Formula & Symmetry & Theory & Static dielectric constant \\
\hline
Sr$_{5}$CuO$_{6}$ & C2/m, monoclinic & ML-r2SCAN and HSE06 & 20.7 \\
Rb$_{2}$MoOF$_{5}$ & I4mm, tetragonal & ML-r2SCAN+U and HSE06 & 6.18 \\
Rb2TeS4 & C2/m & ML-r2SCANh & 10.9 \\
Ba2GeO4 & Pna21 & ML-r2SCAN & 16.0 \\